According to ML-r²SCAN+rVV10 with HSE06 band edges, N on O's site in CdMoTeO6 [P-421m] (remark: further charges may be stable) has a (1−/0) thermodynamic transition level above the valence band edge of 1.40 eV.
At the ML-DD-RSH-CAM level, N on As's site in MnAl3As2Se2 [P-4m2] (remark: further charges may be stable) shows a (1−/0) thermodynamic transition level above the valence band edge of 1.49 eV.
At the ML-r²SCAN+rVV10 with HSE06 band edges level, Sn at the Sc position in ScGaS<sub>3</sub> [Cmc2<sub>1</sub>, orthorhombic] (remark: further charges may be stable) shows a (1−/0) thermodynamic transition level above the valence band edge of 1.77 eV.
According to ML-HSE06, N at the Te position in Ga<sub>2</sub>Te<sub>5</sub> [I4/m, tetragonal] (remark: further charges may be stable) has a (1−/0) thermodynamic transition level above the valence band edge of 0.04 eV.
At the ML-r²SCAN with HSE06 band edges level, antisite Cd on the Ge sublattice in Na<sub>2</sub>CdGeO<sub>4</sub> [I-42m, tetragonal] (remark: further charges may be stable) shows a (1−/0) thermodynamic transition level above the valence band edge of 1.97 eV.
According to ML-r²SCAN with HSE06 band edges, an O vacancy defect in Ge<sub>2</sub>ON<sub>2</sub> [Cmc2<sub>1</sub>, orthorhombic] (remark: further charges may be stable) has a (1−/0) thermodynamic transition level above the valence band edge of 4.34 eV.
At the ML-r²SCAN with HSE06 band edges level, a Th interstitial in Cs<sub>2</sub>Ag<sub>2</sub>ThSe<sub>4</sub> [C2/m, monoclinic] (remark: further charges may be stable) shows a (1−/0) thermodynamic transition level above the valence band edge of 1.87 eV.
According to ML-HSE06, Cr at the Zn position in CaZn<sub>2</sub>As<sub>2</sub> [P-3m1, trigonal] (remark: further charges may be stable) has a (1−/0) thermodynamic transition level above the valence band edge of 0.48 eV.
At the ML-HSE06 level, Ag at the O position in CaZrSi<sub>2</sub>O<sub>7</sub> [C2, monoclinic] (remark: further charges may be stable) shows a (1−/0) thermodynamic transition level above the valence band edge of 4.57 eV.
At the ML-DD-RSH-CAM level, antisite Te on the Mn sublattice in Sr<sub>2</sub>MnTe<sub>3</sub> [Pnma, orthorhombic] (remark: further charges may be stable) shows a (1−/0) thermodynamic transition level above the valence band edge of 1.53 eV.
At the ML-r²SCAN with HSE06 band edges level, N on O's site in Cu2SiO4 [P21/c] (remark: further charges may be stable) shows a (1−/0) thermodynamic transition level above the valence band edge of 2.37 eV.
At the ML-HSE06 level, Sc at the Cl position in AlICl<sub>6</sub> [P2<sub>1</sub>, monoclinic] (remark: further charges may be stable) shows a (1−/0) thermodynamic transition level above the valence band edge of 2.21 eV.
According to ML-r²SCAN+rVV10 with HSE06 band edges, antisite Mg on the Na sublattice in KNaMgSnSe<sub>4</sub> [I-4, tetragonal] (remark: further charges may be stable) has a (1−/0) thermodynamic transition level above the valence band edge of 2.45 eV.
According to ML-r²SCAN with HSE06 band edges, an Al vacancy defect in Cu<sub>2</sub>AlBTe<sub>4</sub> [I-4, tetragonal] (remark: further charges may be stable) has a (1−/0) thermodynamic transition level above the valence band edge of 0.10 eV.
According to ML-r²SCAN+rVV10 with HSE06 band edges, antisite Na on the Be sublattice in NaBeAs [P-6m2, hexagonal] (remark: further charges may be stable) has a (1−/0) thermodynamic transition level above the valence band edge of 0.20 eV.
According to ML-r²SCAN with HSE06 band edges, Mn at the Ta position in Na<sub>5</sub>TaO<sub>5</sub> [C2/m, monoclinic] (remark: further charges may be stable) has a (1−/0) thermodynamic transition level above the valence band edge of 1.98 eV.
According to ML-r²SCAN with HSE06 band edges, Al at the Sc position in Sc<sub>6</sub>TeO<sub>12</sub> [R-3, rhombohedral] (remark: further charges may be stable) has a (1−/0) thermodynamic transition level above the valence band edge of 4.72 eV.
According to ML-HSE06, a H interstitial in CaAgSb [Pnma, orthorhombic] (remark: further charges may be stable) has a (1−/0) thermodynamic transition level above the valence band edge of 0.00 eV.
At the ML-HSE06 level, N at the Te position in LaAuTe<sub>2</sub> [P2<sub>1</sub>/c, monoclinic] (remark: further charges may be stable) shows a (1−/0) thermodynamic transition level above the valence band edge of 0.00 eV.
According to ML-r²SCAN with HSE06 band edges, interstitial H in BaCu2O2 [I41/amd] (remark: further charges may be stable) has a (1−/0) thermodynamic transition level above the valence band edge of 1.98 eV.
At the ML-r²SCAN with HSE06 band edges level, N at the O position in GeSiO<sub>4</sub> [P3<sub>1</sub>21, trigonal] (remark: further charges may be stable) shows a (1−/0) thermodynamic transition level above the valence band edge of 3.59 eV.
At the ML-r2SCAN level, a S vacancy defect in AuSbS [Pca2<sub>1</sub>, orthorhombic] (remark: further charges may be stable) shows a (1−/0) thermodynamic transition level above the valence band edge of 0.63 eV.
According to ML-r²SCAN with HSE06 band edges, an O interstitial in Cd<sub>3</sub>V<sub>2</sub>O<sub>8</sub> [P1, triclinic] (remark: further charges may be stable) has a (1−/0) thermodynamic transition level above the valence band edge of 2.33 eV.
According to ML-HSE06, N on Mn's site in Mn2TeS [P-4m2] (remark: further charges may be stable) has a (1−/0) thermodynamic transition level above the valence band edge of 1.00 eV.
At the ML-HSE06 level, Sn at the U position in SrPbU<sub>2</sub>O<sub>8</sub> [R-3m, rhombohedral] (remark: further charges may be stable) shows a (1−/0) thermodynamic transition level above the valence band edge of 0.79 eV.
At the ML-r²SCAN+rVV10 with HSE06 band edges level, Li at the Hg position in HgIn<sub>4</sub>As<sub>4</sub>Se [R3m, rhombohedral] (remark: further charges may be stable) shows a (1−/0) thermodynamic transition level above the valence band edge of 0.01 eV.
At the ML-HSE06 level, C at the N position in Li<sub>8</sub>N<sub>2</sub>Se [I4<sub>1</sub>md, tetragonal] (remark: further charges may be stable) shows a (1−/0) thermodynamic transition level above the valence band edge of 2.03 eV.
According to ML-r²SCAN with HSE06 band edges, Be at the Al position in MgAl<sub>2</sub>O<sub>4</sub> [Cmcm, orthorhombic] (remark: further charges may be stable) has a (1−/0) thermodynamic transition level above the valence band edge of 1.83 eV.
At the ML-HSE06 level, Co on Ca's site in Ba2CaBi2 [Cmc21] (remark: further charges may be stable) shows a (1−/0) thermodynamic transition level above the valence band edge of 0.87 eV.
According to ML-r²SCAN with HSE06 band edges, Mg at the Ti position in titanite (CaTiSiO<sub>5</sub>) [C2/c, monoclinic] (remark: further charges may be stable) has a (1−/0) thermodynamic transition level above the valence band edge of 1.23 eV.
According to ML-r²SCAN with HSE06 band edges, Li at the N position in C<sub>12</sub>H<sub>18</sub>N<sub>4</sub>O<sub>2</sub> [C2/c, monoclinic] (remark: further charges may be stable) has a (1−/0) thermodynamic transition level above the valence band edge of 3.50 eV.
According to ML-HSE06, Au at the Se position in Cd<sub>2</sub>GeSe<sub>4</sub> [Pnma, orthorhombic] (remark: further charges may be stable) has a (1−/0) thermodynamic transition level above the valence band edge of 1.25 eV.